* SrNbSi2 [C2/c], (001) face: an ML model of the study of adsorption in HSE06 (starting from r²SCAN's structures) E_ads(O) from HSE06 -1.38 eV